Estimated by a model fitted to DFT

Within ML-predicted r²SCAN+rVV10, Co(0001) on zinc blende-structured BN(110) (remark: this method failed its lab check) is found to have an interfacial work of separation of 2.11 J/m^2.
a film of Pbcn W₂C(111) on P6₃/mmc Os(0001) was studied in ML-predicted r²SCAN+rVV10, where its interfacial work of separation equals 5.06 J/m^2.
Pnma Sr2Si(001) on Immm K2PtS2(001) was studied in ML-predicted r²SCAN+rVV10, where its interfacial work of separation equals 0.56 J/m^2.
Within ML-predicted r²SCAN+rVV10, a film of Pnma HfSi(001) on P6₃mc CdS(11-20) (remark: this method failed a lab check: work of separation) is found to have an interfacial work of separation of 1.14 J/m^2.
a film of P6₃mc ZnO(11-20) on P3₁21 BaZnO₂(0001) was studied in ML-predicted r²SCAN+rVV10, where its interfacial work of separation equals 1.31 J/m^2.
Within ML-predicted r²SCAN+rVV10, a film of C2/c Ta₂O₅(100) on R-3c CaCO₃(10-11) is found to have an interfacial work of separation of 1.13 J/m^2.
P42/mnm MoO2(101) on Pm-3m NbRh3(111) was studied in ML-predicted r²SCAN+rVV10, where its interfacial work of separation equals 3.31 J/m^2.
a film of Fm-3m LaTe(100) on I-43d Sc₄C₃(100) was studied in ML-predicted r²SCAN+rVV10 (remark: this method failed a lab check: work of separation), where its interfacial work of separation equals 1.24 J/m^2.
Within ML-predicted r²SCAN+rVV10, Fd-3m LaPt2(100) on P42/mnm SnO2(100) (remark: this method failed a lab check: work of separation) is found to have an interfacial work of separation of 2.46 J/m^2.
Within ML-predicted r²SCAN+rVV10, Li(110) on rutile-structured TiO₂(100) (remark: this method failed a lab check: a work of adhesion's change between two substrates) is found to have an interfacial work of separation of 1.81 J/m^2.
a film of P2₁/m PbTi₃O₇(001) on Fm-3m LiF(100) was studied in ML-predicted r²SCAN+rVV10, where its interfacial work of separation equals 0.57 J/m^2.
a film of Cmcm SrSn(010) on C2/m MgMoO₄(110) was studied in ML-predicted r²SCAN+rVV10 (remark: this method failed a lab check: work of separation), where its interfacial work of separation equals 0.57 J/m^2.